Estimates, from a fitted model

# ML-estimated room-temperature thermal conductivity [W m⁻¹ K⁻¹]; ML-estimated Debye temperature [kelvin]; ML-estimated compression modulus [GPa]; ML-estimated melting temperature T_m [K]
BiCa4B3O10 is 1.72, 434, 90, 1500
PbI4 is 0.454, 96.7, 11, 520
RbAgN1.9Li0.1O6 is 0.82, 199, 21, 560
ordered Ba0.8Sr0.2O [I4/m] is 1.44, 299, 77, 2100
Y2Li3P3O12 is 2.98, 544, 80, 1500
NaF3 is 2.02, 282, 20, 390
Nb3NiAg6 is 18.6, 263, 150, 1300
Gd(AlS2)3 is 1.39, 346, 59, 1500
Li2GeS3 is 4.23, 335, 37, 1000
Nb2CdO6 is 2.70, 421, 150, 1700
SnCdN2 is 29.4, 363, 130, 1500
KY0.81Lu0.19F4 is 2.81, 339, 57, 1200
Y5Sb4Se is 18.0, 270, 63, 2500
Si0.01Sn0.99PbS2 [Pnma] is 0.55, 190, 36, 1000
LiPrC2O6 is 2.03, 440, 79, 1200
InP0.94Sb0.06 is 19.3, 293, 67, 1200